# Approximate values from a learned model

ML-r²SCAN+rVV10 predicts that Sn0.83B0.17O1.915 glass (remark: a learned potential made the glass) has a density (d) of 6.06 g/cm^3.
ML-r²SCAN+rVV10 predicts that amorphous Ga16Te84 (remark: a learned potential made the glass) has a density (d) of 5.55 g/cm^3.
ML-r²SCAN+rVV10 gives Si0.74Nb0.18Zr0.08O2.09 glass (remark: a learned potential made the glass) a density (d) of 2.78 g/cm^3.
ML-r²SCAN+rVV10 predicts that Ga0.36In0.25Si0.24Sn0.15O1.695 glass (remark: a learned potential made the glass) has a density (d) of 5.13 g/cm^3.
ML-r2SCAN gives glassy B5Co75Ga11Zr9 (remark: a learned potential made the glass) a density (d) of 8.40 g/cm^3.
ML-r2SCAN gives glassy Al8Mo33W59 (remark: a learned potential made the glass) a density (d) of 14.75 g/cm^3.
ML-r²SCAN+rVV10 gives Mg0.47Si0.27Ti0.26O1.53 glass (remark: a learned potential made the glass) a density (d) of 3.14 g/cm^3.
ML-r²SCAN+rVV10 gives Al0.6Si0.31Zr0.09O1.7 glass (remark: a learned potential made the glass) a density (d) of 3.09 g/cm^3.
ML-r²SCAN+rVV10 gives amorphous SiO2–La2O3 (98 mol% SiO2, 2 mol% La2O3) (remark: a learned potential made the glass) a density (d) of 2.39 g/cm^3.
ML-r²SCAN+rVV10 predicts that B0.81Ba0.12Hf0.07O1.475 glass (remark: a learned potential made the glass) has a density (d) of 3.22 g/cm^3.
ML-r²SCAN+rVV10 predicts that Ga0.37In0.32Zn0.31O1.345 glass (remark: a learned potential made the glass) has a density (d) of 5.91 g/cm^3.
ML-r²SCAN+rVV10 predicts that amorphous Ge21Sn9S70 (remark: a learned potential made the glass) has a density (d) of 2.90 g/cm^3.
ML-r2SCAN gives amorphous Zr60Cr29Ta5W6 (remark: a learned potential made the glass) a density (d) of 7.50 g/cm^3.
ML-r²SCAN+rVV10 gives amorphous Sn38Sb10Se52 (remark: a learned potential made the glass) a density (d) of 5.41 g/cm^3.
ML-r²SCAN+rVV10 gives Ge4In6S64Te26 glass (remark: a learned potential made the glass) a density (d) of 3.68 g/cm^3.
ML-r²SCAN+rVV10 predicts that Si0.4Al0.32B0.28OxNy glass (N/(N+O) = 0.14) (remark: a learned potential made the glass) has a density (d) of 2.43 g/cm^3.
ML-r²SCAN+rVV10 predicts that Ga0.56Zn0.23In0.21O1.385 glass (remark: a learned potential made the glass) has a density (d) of 5.67 g/cm^3.
ML-r²SCAN+rVV10 gives Al0.44B0.38P0.18O1.68 glass (remark: a learned potential made the glass) a density (d) of 2.40 g/cm^3.
ML-r²SCAN+rVV10 gives In0.56Ti0.44OxNy glass (N/(N+O) = 0.28) (remark: a learned potential made the glass) a density (d) of 5.70 g/cm^3.
ML-r²SCAN+rVV10 gives amorphous B75Hf25 oxynitride with 20% N (remark: a learned potential made the glass) a density (d) of 4.26 g/cm^3.
ML-r²SCAN+rVV10 predicts that S18Sb60Se22 glass (remark: a learned potential made the glass) has a density (d) of 5.32 g/cm^3.
ML-r²SCAN+rVV10 predicts that amorphous Al64Ge20Si11Fe5 oxide (remark: a learned potential made the glass) has a density (d) of 3.49 g/cm^3.
ML-r²SCAN+rVV10 predicts that Ga0.48B0.32Ge0.2O1.6 glass (remark: a learned potential made the glass) has a density (d) of 3.99 g/cm^3.
ML-r²SCAN+rVV10 predicts that La0.58Zr0.33Si0.09O1.71 glass (remark: a learned potential made the glass) has a density (d) of 5.75 g/cm^3.
ML-r²SCAN+rVV10 gives amorphous TeO2-HfO2 (molar ratio 57:43) (remark: a learned potential made the glass) a density (d) of 6.70 g/cm^3.
ML-r²SCAN+rVV10 gives amorphous As19Sb16S53Te12 (remark: a learned potential made the glass) a density (d) of 3.91 g/cm^3.
ML-r2SCAN predicts that glassy Au10Ba13Ni18Zr59 (remark: a learned potential made the glass) has a density (d) of 7.06 g/cm^3.
ML-r²SCAN+rVV10 predicts that Al0.67Si0.18Te0.15O1.665 glass (remark: a learned potential made the glass) has a density (d) of 3.51 g/cm^3.
ML-r²SCAN+rVV10 predicts that Ge56S18Se14Te12 glass (remark: a learned potential made the glass) has a density (d) of 4.67 g/cm^3.
ML-r²SCAN+rVV10 predicts that Si0.74Bi0.26O1.87 glass (remark: a learned potential made the glass) has a density (d) of 4.01 g/cm^3.
ML-r²SCAN+rVV10 predicts that Si0.4B0.32Al0.28O1.7 glass (remark: a learned potential made the glass) has a density (d) of 2.24 g/cm^3.
ML-r²SCAN+rVV10 predicts that Ge31Se49Si20 glass (remark: a learned potential made the glass) has a density (d) of 4.08 g/cm^3.